Properties predicted by machine learning for real and hypothetical materials (not first-principles results):

walstromite (BaCa$_2$O$_9$Si$_3$) by ML-r2SCAN -> gravimetric heat capacity at constant volume (298 K) 0.573 J g⁻¹ K⁻¹
hexagonal lithium scandate [No. 194] by ML-r2SCAN -> gravimetric heat capacity at constant volume (298 K) 0.924 J g⁻¹ K⁻¹
triclinic Ba$_8$La$_7$O$_{37}$SnTa$_7$ [No. 2] by ML-r2SCAN -> gravimetric heat capacity at constant volume (298 K) 0.306 J g⁻¹ K⁻¹
monoclinic HgMgO$_2$ [No. 8] by ML-r2SCAN -> gravimetric heat capacity at constant volume (298 K) 0.311 J g⁻¹ K⁻¹